Mg5OS4 in I4 by ML-r2SCAN+rVV10 -> ZPE 47.8 meV/atom